This document contains no calculations or measurements, only machine-learned estimates of what each named method would give. Some random noise has been added.

For Si on P's site next to interstitial S in zinc-blende InP (F-43m), surrogate hybrid DFT (HSE06) gives the binding energy (positive if they attract) (between neutral defects) as about 0.7 eV.
Note on a nearest-neighbor Bi_O–Ag_Sn pair in cassiterite (tin dioxide): complex binding energy (positive means attraction) for neutral defects with surrogate hybrid DFT (HSE06) is 4.54 eV.
In the case of Bi on O's site next to interstitial Ta in wurtzite ZnO (P63mc), the binding energy (positive if they attract) (between neutral defects) from surrogate hybrid DFT (HSE06) is about 1.91 eV.
Surrogate hybrid DFT (HSE06) E<sub>b</sub> for neutral defects (energy cost of separating the pair) for the Zr interstitial neighboring N-site Sb in sinoite (disilicon dinitride oxide): about 0.02 eV.
At the surrogate hybrid DFT (HSE06) level, the binding energy (positive if they attract) (between neutral defects) for the Nb–Ta complex (Nb(Ge)–Ta(Ge)) in tetragonal GeO2 is 0.5 eV.
The value we adopt for the surrogate hybrid DFT (HSE06) pair binding energy (positive if bound) for neutral pair from neutral constituents of the W–vacancy complex (W(Zn)–v(Zn)) in cubic ZnTe is 2.2 eV.
The value we adopt for the surrogate hybrid DFT (HSE06) defect-pair binding energy (all species neutral, positive for attraction) of the nearest-neighbour configuration of the oxygen-on-Se substitution and one phosphorus atom in place of a host Mo atom in single-layer MoSe2 is about 0.51 eV.
The predicted E_bind (neutral defects, positive means attraction) for Co on Ga's site next to interstitial Zn in zinc-blende GaP (F-43m), using surrogate hybrid DFT (HSE06), is 1.39 eV.
Estimated binding energy (energy cost of separating the pair) for neutral pair from neutral constituents for Cd on Al's site next to Nb on Al's site in zinc-blende AlAs (F-43m) (surrogate hybrid DFT (HSE06)): about 2.50 eV.
Result for a defect pair of an O monovacancy and the Au interstitial in bixbyite In2O3, surrogate hybrid DFT (HSE06) level, pair binding energy (neutral defects, positive means attraction): 3.2 eV.
